At the ML-r²SCAN level, tetragonal CuTi4Ni (space group P4/mmm) shows a small-sphere absorption in water over the 400–700 nm range of 14.4 μm²/μm³. At the ML-r²SCAN level, Sc2RhLa2 (space group C2/m) shows a small-sphere absorption in water over the 400–700 nm range of 19.0 μm²/μm³. At the ML-r²SCAN level, CaZnAl (space group C2/m) shows a small-sphere absorption in water over the 400–700 nm range of 16.6 μm²/μm³. According to ML-r2SCAN+rVV10, orthorhombic Sr3TbHf (space group Cmmm) has a small-sphere absorption in water over the 400–700 nm range of 32.2 μm²/μm³. At the ML-r²SCAN level, orthorhombic CoNi2Ag2SbIr5 (space group Cmcm) shows a small-sphere absorption in water over the 400–700 nm range of 12.6 μm²/μm³. According to ML-r²SCAN, orthorhombic ThRh3Au2 (space group Cmmm) has a small-sphere absorption in water over the 400–700 nm range of 14.6 μm²/μm³. At the ML-r²SCAN level, Ba5PdCu2 (space group C2/m) shows a small-sphere absorption in water over the 400–700 nm range of 36.3 μm²/μm³. According to ML-r²SCAN, ScZr2Pt9 (space group P4/mmm) has a small-sphere absorption in water over the 400–700 nm range of 6.76 μm²/μm³.